Values estimated by a neural network for known or invented materials.

With ML-r²SCAN, we obtain for a crystalline MoNb electrode on a-HfO2, with 7 O/nm² at the interface (remark: a learned potential made the glass; this method failed a lab check) an EWF of 4.30 eV.

Calculations on a-(TiO2)0.621(In2O3)0.241(P2O5)0.138 with ML-r2SCAN+rVV10 (remark: a learned potential made the glass) yield a ρ of 4.56 g cm⁻³.

Calculations on Au(001) on NbN(001) (rock salt structure) with ML-r2SCAN+rVV10 (remark: this method failed a lab check) yield a W_sep of 2.05 J m-2.

With ML-HSE06, we obtain for C13H11NO5 in P-1 an estimated VBM–CBM gap of 3.16 eV.

With ML-r2SCAN and r2SCAN+rVV10, we obtain for CdCaBaAs2 in Cmc2_1 a static dielectric constant κ of 17.4.

With ML-r2SCAN+rVV10 with HSE06 band edges, we obtain for an interstitial Se atom (Se_i) in AlZnSbTe in R3m (in the growth regime where the defect forms most readily) (remark: further charges may be stable) a midgap formation energy of 2.77 eV.

With ML-BEEF-vdW, on RPBE's structures, we obtain for the In2Lu4O9 (100) surface in P2_1/c an adsorption energy ΔE_ads of CO calculated with the BEEF-vdW functional of -0.51 eV.

With ML-HSE06, we obtain for Mo on V's site in VO(AsO4) in P4/n (remark: further charges may be stable) a charge-state transition level (0/-) referenced to the VBM of 3.25 eV.

With ML-r2SCAN+rVV10, we obtain for H14C14Br3N5 in P321 an electron effective mass of 5.5 m_0.

With ML-r²SCAN, we obtain for the Si3As4P2S18 (100) surface in P4_2/m (from the bulk band edges) an ionization potential (IP) of 6.27 eV.

With ML-r2SCAN+rVV10, we obtain for a film of TaAs(001) [I4_1md] on SnO2(101) [P4_2/mnm], fit 2 (remark: this method failed a lab check) a W_sep of 4.73 J m-2.

Calculations on the TaNb4Ca2Hf (10-11) surface in R-3m with ML-PBEsol yield an E_vac − E_F of 3.03 eV.

Calculations on the TaSe2/1L-PtS2 junction with ML-r2SCAN+rVV10 yield a work of adhesion W_adh for rigid separation of 0.30 J m-2.

With ML-DD-r2SCANH with spin-orbit coupling, we obtain for C4H10Cu2I2N2 in C2/c an estimated VBM–CBM gap of 4.76 eV.

Calculations on a-Ge5Se89S6 (at.%) with ML-r2SCAN+rVV10 (remark: a learned potential made the glass) yield a ΔE_form of 0.06 eV/atom.

Calculations on CaZr2O5 in Pc with ML-GW (G0W0 from r2SCAN) yield an estimated VBM–CBM gap of 5.94 eV.

Calculations on amorphous Sb36Ge10Ta15S33Te6 with ML-r2SCAN+D3 (remark: a learned potential made the glass) yield an energy of formation per atom of -0.34 eV/atom.

Calculations on amorphous Ni44Ta39B17 alloy (at.%) with ML-r²SCAN (remark: a learned potential made the glass) yield a ΔE_form of -0.18 eV/atom.

With ML-r²SCAN, we obtain for BaIrGe3 in I4mm a room-temperature resistivity of 28.2 uOhm cm.

Calculations on TaSnNaO5 in P2_1/c with ML-r²SCAN yield a heat of formation of -2.43 eV/atom.

With ML-RPBE, we obtain for the Bi4Cu15 (111) surface in I-43d an adsorption energy of OH calculated with the RPBE functional of 0.04 eV.

Calculations on a Pb0.5Ca0.5HfO3/Bi0.5La0.5ScO3 heterostructure, pseudomorphic on BaSnO3(001) with an ML model of a dielectric-dependent hybrid with spin–orbit coupling (remark: this method failed a lab check) yield a valence band offset (Ca0.5Pb0.5HfO3 relative to La0.5Bi0.5ScO3) of 0.22 eV.

With ML-r²SCAN, we obtain for amorphous Cu77Y23 alloy (at.%) (remark: a learned potential made the glass) a ΔE_form of -0.12 eV/atom.

With ML-r²SCAN, we obtain for CuYBaSe3 in R3 a static dielectric constant κ of 15.1.